Estimates, from a fitted model

# ML-estimated static dielectric constant ε(0)
Ta2S5 (tantalum sulfide) 20.1
SrHfB2O6 (R-3) 10.6